Surrogate-model predictions

Fm-3m LaSe(100) on a P-4m2 InGaSb2(001) [zincblende (100)] substrate | ML-predicted r2SCAN+rVV10 (remark: this method failed a lab check: work of separation) | separation work: 1.37 J m⁻²
Pmmn CuTe(001) on P213 RhSi(111) | ML-predicted r2SCAN+rVV10 | separation work: 1.32 J m⁻²
Pmmn Cu3Sn(001) on I-42d MgSiAs2(110) | ML-predicted r2SCAN+rVV10 (remark: this method failed a lab check: work of separation) | separation work: 1.15 J m⁻²
P63/mmc Sc2O2S(0001) on R-3m Ba3P2O8(0001) | ML-predicted r2SCAN+rVV10 | separation work: 0.4 J m⁻²